Estimated by a model fitted to DFT

crystal, space group, system, functional, remark, result
hexagonal La2O3, P-3m1, Ga occupying one La site in the first coordination shell of a vacant La site, estimated HSE06, -, binding energy of the neutral pair 0.51 eV
zinc-blende GaAs, -, Y substituting for Ga immediately neighbouring As on the Ga sublattice, estimated HSE06, shallow levels aren't counted, transition level below conduction band (+1/0) 0.6 eV
diamond-cubic Ge, Fd-3m, Zn on Ge's site next to a vacancy of Ge, ML-HSE06, -, binding energy (positive if they attract) (Zn_Ge(-2) + v_Ge(0) → Zn_Ge–v_Ge(-2)) 0.99 eV
4H-SiC, -, "In interstitial, q = +3", estimated r2SCAN, -, diffusion barrier 2.08 eV
monoclinic ZrO2, -, S_O substitution beside sodium at a zirconium site, ML-estimated HSE06, shallow levels aren't counted, "+1/-1 level, VBM-referenced 2.28 eV"
θ-Al2O3, -, P on O moving with a neighbouring V_O in charge state +1, surrogate r2SCAN, -, activation energy for migration 2.86 eV
TiO2, I41/amd, "vanadium migration by the interstitial mechanism, anatase, charge +2", ML-estimated DFT (r2SCAN), -, migration barrier 1.23 eV
zinc-blende InP, -, La at an In site paired with a Se atom occupying a P site, ML-HSE06, -, binding energy (positive if they attract) (La_In(0) + Se_P(+1) → La_In–Se_P(+1)) 0.08 eV
rutile GeO2, -, As_Ge-C_O pair, ML-HSE06, -, equilibrium binding energy at mid-gap 0.86 eV
diamond cubic Si, Fd-3m, Ta on Si's site next to interstitial Fe, ML-estimated HSE06, -, binding energy (positive if they attract) (Ta_Si(+1) + Fe_i(0) → Ta_Si–Fe_i(+1)) 0.34 eV
wurtzite GaN, -, tin in place of one gallium atom next to a chlorine interstitial, ML-HSE06, shallow levels aren't counted, +1/0 thermodynamic level (from VBM) 1.95 eV
monoclinic Ga2O3, -, substitutional Al on the Ga sublattice next to Se replacing an O atom, ML-predicted HSE06, shallow levels aren't counted, thermodynamic +6/+4 level above the valence band 0.42 eV